Learned estimates of DFT results for materials that may not exist (not first-principles results):

According to ML-r2SCAN meta-GGA, K2S3 (potassium sulfide) (No. 41) has an ion-clamped dielectric constant (r²SCAN) of 3.52.